bilayer ZnPSe3 by ML-r2SCAN+rVV10 (remark: this method failed a lab check) → ideal work of separation 0.26 J/m²
bilayer HfTeS by ML-r2SCAN+rVV10 (remark: this method failed a lab check) → ideal work of separation 0.28 J/m²
bilayer CuInP2S6 by ML-r2SCAN+rVV10 (remark: this method failed a lab check) → ideal work of separation 0.27 J/m²
bilayer WFeCl5 by ML-r2SCAN+rVV10 (remark: this method failed a lab check) → ideal work of separation 0.21 J/m²
bilayer CrPSe3 by ML-r2SCAN+rVV10 (remark: this method failed a lab check) → ideal work of separation 0.29 J/m²
bilayer TaPd2Te3 by ML-r2SCAN+rVV10 (remark: this method failed a lab check) → ideal work of separation 0.37 J/m²
bilayer HfS2 by ML-r2SCAN+rVV10 (remark: this method failed a lab check) → ideal work of separation 0.27 J/m²
bilayer YRhTe4 by ML-r2SCAN+rVV10 (remark: this method failed a lab check) → ideal work of separation 0.42 J/m²
bilayer AgBiSb2Se6 by ML-r2SCAN+rVV10 (remark: this method failed a lab check) → ideal work of separation 0.34 J/m²
bilayer Nb3TeI7 by ML-r2SCAN+rVV10 (remark: this method failed a lab check) → ideal work of separation 0.26 J/m²
bilayer Ta2Pd3Te5 by ML-r2SCAN+rVV10 (remark: this method failed a lab check) → ideal work of separation 0.35 J/m²
bilayer Ti2BiTe2 by ML-r2SCAN+rVV10 (remark: this method failed a lab check) → ideal work of separation 0.38 J/m²
bilayer Ta3ICl7 by ML-r2SCAN+rVV10 (remark: this method failed a lab check) → ideal work of separation 0.24 J/m²
bilayer TaCoTe3 by ML-r2SCAN+rVV10 (remark: this method failed a lab check) → ideal work of separation 0.34 J/m²
bilayer LuOI by ML-r2SCAN+rVV10 (remark: this method failed a lab check) → ideal work of separation 0.26 J/m²